formula  space group  theory  result
tetragonal La$_{2}$Ni$_{3}$ZnCu$_{4}$  P-4m2, tetragonal  ML-r2SCAN  formation energy with SOC -0.19 eV/atom
tetragonal MgAu$_{4}$Al$_{4}$  P4$_{2}$/nmc, tetragonal  ML-r2SCAN  rms Fermi velocity ⟨v_F²⟩^(1/2) 8.4 ×10⁵ m/s
monoclinic Na$_{2}$CaY$_{5}$InSi$_{6}$  P2/m, monoclinic  ML-r2SCAN  ω$_{p}$,min 1.07 eV
TaIn5Fe4Cu2Pd2  P4mm  ML-r2SCAN  Θ$_{D}$ 275 K